Surrogate-model predictions

4H-SiC, Pt at a site normally held by Si next to substitutional Ga on the Si site
functional: surrogate HSE06
remark: shallow levels aren't counted
transition level above valence band (-2/-3): 2.94 eV

β-Si3N4, Hf_Si substitutional defect directly beside one S atom in place of a host N atom
functional: surrogate HSE06
remark: shallow levels aren't counted
E(0/-1) − E_VBM: 4.05 eV

bulk 2H-MoS2, Ge at a Mo site next to a N atom occupying a S site
functional: ML-predicted HSE06
remark: shallow levels aren't counted
transition level for -1/-2 relative to the VBM: 0.8 eV

β-Ga2O3 [C2/m], nearest-neighbor pair of a W_Ga substitution and a nitrogen atom occupying an oxygen site
functional: ML-HSE06
remark: shallow levels aren't counted
transition level above valence band (+2/+1): 2.62 eV

Ge-I, Te replacing a Ge atom beside substitutional C on the Ge sublattice
functional: ML-predicted HSE06
remark: shallow levels aren't counted
+1/0 thermodynamic level (from VBM): 0.5 eV

wurtzite AlN [P63mc], Mg_Al substitution paired with manganese on the aluminum site
functional: ML-predicted HSE06
remark: shallow levels aren't counted
0/-1 thermodynamic level (from VBM): 1.84 eV

silicon, Pd substituting for Si immediately neighbouring K at an interstitial site
functional: estimated HSE06
remark: shallow levels aren't counted
energy of the 0/-1 transition above the valence band top: 0.99 eV

monoclinic HfO2, complex of F substituting for O and an extra, interstitial Li atom
functional: ML-estimated HSE06
remark: shallow levels aren't counted
energy of the 0/-2 transition above the valence band top: 5.61 eV

anatase TiO2, Cu interstitial with an extra Cu atom between lattice sites as its nearest neighbour
functional: surrogate HSE06
remark: shallow levels aren't counted
ε(+3/+2) referenced to the valence band edge: 1.96 eV

wurtzite GaN, Br on N's site next to a vacancy of N
functional: estimated HSE06
remark: shallow levels aren't counted
0/-1 charge-state transition energy above the VBM: 3.2 eV

alpha-Al2O3, interstitial lithium beside lanthanum replacing an aluminum atom
functional: ML-HSE06
remark: shallow levels aren't counted
transition level above valence band (+1/-1): 7.39 eV

Hf0.5Zr0.5O2 in hafnia's polar orthorhombic form, with Hf and Zr in alternate (001) planes, nearest-neighbor pair of a Na atom at an interstitial site and N on the O site
functional: ML-HSE06
remark: shallow levels aren't counted
+2/0 level, VBM-referenced: 1.73 eV

monoclinic ZrO2, vacancy left by a missing Zr atom next to the Ca-on-Zr substitution
functional: ML-HSE06
remark: shallow levels aren't counted
location of ε(-2/-4) above the valence band edge: 2.21 eV

cuprite Cu2O, single O interstitial directly beside the S-on-O substitution
functional: ML-predicted HSE06
remark: shallow levels aren't counted
thermodynamic charge transition level (+1/0) from the valence band: 0.71 eV

wurtzite ZnO, O monovacancy and Ag on the Zn sublattice on neighbouring sites
functional: estimated HSE06
remark: shallow levels aren't counted
E(+2/+1) − E_VBM: 0.17 eV

Si2N2O [Cmc21], 1NN complex of a single Na atom replacing Si with Ga on the N sublattice
functional: ML-predicted HSE06
remark: shallow levels aren't counted
-1/-2 level, VBM-referenced: 3.76 eV